{"compound": "LiCl(100) on hexagonal CuAlO2(10-10)", "method": "ML-r²SCAN+rVV10", "remark": "this method failed a lab check", "work of separation W_sep [J/m²]": 0.38}
{"compound": "TlInS2(0001) on hexagonal MoTe2(0001)", "method": "ML-r²SCAN+rVV10", "remark": "this method failed a lab check", "work of separation W_sep [J/m²]": 0.20}
{"compound": "P63mc AlN(11-20) on Pmc21 ScAlN2(010) [wurtzite (10-10)]", "method": "ML-r²SCAN+rVV10", "remark": "this method failed a lab check", "work of separation W_sep [J/m²]": 2.99}
{"compound": "RbCl(100) on WS2(0001)", "method": "ML-r²SCAN+rVV10", "remark": "this method failed a lab check", "work of separation W_sep [J/m²]": 0.23}
{"compound": "F-43m GaSb(111)A on C2 Ni5Ge3(100)", "method": "ML-r²SCAN+rVV10", "remark": "this method failed a lab check", "work of separation W_sep [J/m²]": 2.22}
{"compound": "KErTe2(10-14) on YFeO3(110)", "method": "ML-r²SCAN+rVV10", "remark": "this method failed a lab check", "work of separation W_sep [J/m²]": 1.01}
{"compound": "Ag(111) on rhombohedral Ga2O3(01-12)", "method": "ML-r²SCAN+rVV10", "remark": "this method failed a lab check", "work of separation W_sep [J/m²]": 1.05}
{"compound": "Fm-3m HoS(100) on P-43m Cu3TaSe4(100)", "method": "ML-r²SCAN+rVV10", "remark": "this method failed a lab check", "work of separation W_sep [J/m²]": 1.05}
{"compound": "ZrN(100) on Zn2SnO4(001) [spinel (100)]", "method": "ML-r²SCAN+rVV10", "remark": "this method failed a lab check", "work of separation W_sep [J/m²]": 2.67}
{"compound": "P63/mmc Pt2Si3(10-10) on Fm-3m KH(100)", "method": "ML-r²SCAN+rVV10", "remark": "this method failed a lab check", "work of separation W_sep [J/m²]": 0.88}
{"compound": "Rb2SnCl6(110) on CuGaS2(110)", "method": "ML-r²SCAN+rVV10", "remark": "this method failed a lab check", "work of separation W_sep [J/m²]": 0.29}
{"compound": "R-3 ZnPtF6(01-12) on Fm-3m NiSi2(111)", "method": "ML-r²SCAN+rVV10", "remark": "this method failed a lab check", "work of separation W_sep [J/m²]": 1.71}
{"compound": "Pd(110) on TiSe2(0001)", "method": "ML-r²SCAN+rVV10", "remark": "this method failed a lab check", "work of separation W_sep [J/m²]": 1.60}
{"compound": "MgAg(110) on TaN(11-20) (P-62m)", "method": "ML-r²SCAN+rVV10", "remark": "this method failed a lab check", "work of separation W_sep [J/m²]": 1.94}
{"compound": "PtAs2(110) on MgO(100)", "method": "ML-r²SCAN+rVV10", "remark": "this method failed a lab check", "work of separation W_sep [J/m²]": 0.45}
{"compound": "LiF(100) on InGaP2(100) [zincblende (110)]", "method": "ML-r²SCAN+rVV10", "remark": "this method failed a lab check", "work of separation W_sep [J/m²]": 0.25}